crystal  functional  remark  unrelaxed interfacial separation energy per unit area [J m-2]
amorphous ZrO2 with a GaMn metal gate  ML-r2SCAN  a learned potential made the glass  0.80
amorphous HfO2 with a Ti3Pd metal gate  ML-r2SCAN  a learned potential made the glass  3.66
amorphous ZrO2 with a CoTa metal gate  ML-r2SCAN  a learned potential made the glass  3.34
amorphous HfO2 with a crystalline Ir3Ta metal gate, with 4.5 O/nm² at the interface  ML-r2SCAN  a learned potential made the glass  3.39
amorphous Al2O3 with a BaTa metal gate, with 7 O/nm² at the interface  ML-r2SCAN  a learned potential made the glass  2.08
amorphous Al2O3 with a RuC metal gate, with 7 O/nm² at the interface  ML-r2SCAN  a learned potential made the glass  1.85
amorphous Al2O3 with a Zn3Os metal gate  ML-r2SCAN  a learned potential made the glass  1.01
La3Y on amorphous Al2O3  ML-r2SCAN  a learned potential made the glass  3.39
crystalline TaSbN2 on amorphous Al2O3 with 2 O/nm² between them  ML-r2SCAN  a learned potential made the glass  2.18
amorphous Al2O3 with a Cr3Ge metal gate  ML-r2SCAN  a learned potential made the glass  0.97
amorphous ZrO2 with a Cu3La metal gate  ML-r2SCAN  a learned potential made the glass  2.85
amorphous HfO2 with a Mo3Al metal gate  ML-r2SCAN  a learned potential made the glass  2.34
amorphous Al2O3 with a crystalline W3PbC4 metal gate, with 4.5 O/nm² at the interface  ML-r2SCAN  a learned potential made the glass  2.02
amorphous Al2O3 with a CuV metal gate  ML-r2SCAN  a learned potential made the glass  1.37
amorphous HfO2 with a crystalline Mo3VC4 metal gate  ML-r2SCAN  a learned potential made the glass  1.27
amorphous Al2O3 with a crystalline Mg3Sc metal gate  ML-r2SCAN  a learned potential made the glass  2.45
crystalline W3Pt on amorphous Al2O3 with 2 O/nm² between them  ML-r2SCAN  a learned potential made the glass  2.35
amorphous HfSiO4 with an Ir3Lu metal gate, with 4.5 O/nm² at the interface  ML-r2SCAN  a learned potential made the glass  2.32
amorphous Al2O3 with a crystalline Nb3Ti metal gate, with 2 O/nm² at the interface  ML-r2SCAN  a learned potential made the glass  2.75
amorphous Al2O3 with a Co3Au metal gate  ML-r2SCAN  a learned potential made the glass  0.86
amorphous Al2O3 with a crystalline WRe metal gate, with 7 O/nm² at the interface  ML-r2SCAN  a learned potential made the glass  1.63
amorphous SiO2 with an Ag3Hf metal gate  ML-r2SCAN  a learned potential made the glass  0.39
amorphous ZrO2 with an Ag3Sr metal gate, with 2 O/nm² at the interface  ML-r2SCAN  a learned potential made the glass  2.46
amorphous HfO2 with a Mn3Ru metal gate, with 4.5 O/nm² at the interface  ML-r2SCAN  a learned potential made the glass  2.74
amorphous Al2O3 with an In3Pt metal gate, with 4.5 O/nm² at the interface  ML-r2SCAN  a learned potential made the glass  2.35
W3Au on amorphous HfO2  ML-r2SCAN  a learned potential made the glass  1.86
amorphous HfO2 with a largely disordered Ca3Co metal gate  ML-r2SCAN  a learned potential made the glass  3.18
amorphous HfO2 with a crystalline W3Fe metal gate  ML-r2SCAN  a learned potential made the glass  3.00
amorphous HfO2 with a V3Al metal gate  ML-r2SCAN  a learned potential made the glass  2.67
amorphous ZrO2 with a crystalline Ag3Cr metal gate  ML-r2SCAN  a learned potential made the glass  1.14
amorphous HfO2 with a Ta3Zr metal gate  ML-r2SCAN  a learned potential made the glass  3.39
HfV on amorphous Al2O3 with 4.5 O/nm² between them  ML-r2SCAN  a learned potential made the glass  2.88